Neural-network predictions for known or invented materials (not calculations).

When ordered ZnSe0.75S0.25 (I-42m, #121) is calculated with ML-r2SCAN, the bulk modulus is 68 GPa. We ran ML-r2SCAN on Pt31GeS32 (Imm2, #44) and found that its mean electron effective mass is 0.97 electron masses. We ran ML-r2SCAN with HSE06's shift on amorphous Ba45Ta37Bi18 oxynitride with 35% N (remark: a learned potential made the glass; this method failed a lab check) and found that its estimated Tauc gap is 3.25 eV. We ran ML-r2SCAN on BaNi4Ag (010) (Cmmm, #65) and found that its work function is 2.48 eV. When Si2N2O (110) [Cmc21] on ZrO2 (100) [P42/nmc], coincidence cell 2 is calculated with ML-r2SCAN+rVV10 with HSE06 band edges, the valence offset (film less substrate) is 1.35 eV. We ran ML-r2SCAN+rVV10 with HSE06 band edges on a Te monovacancy (V_Te) in Na2ZrTeO6 (P63, #173) (optimal growth conditions for forming the defect) (remark: further charges may be stable) and found that its formation energy with Fermi level in mid gap is 7.83 eV. We ran ML-HSE06 on a learned potential's paths on vacancy-mediated O self-diffusion in Be2OSe (I-42d, #122) (ion charge: -2, path: the easiest) and found that its migration barrier is 2.46 eV. We ran ML-r2SCAN+rVV10 on Li3As2F15 (Imm2) and found that its estimated band gap is 4.05 eV.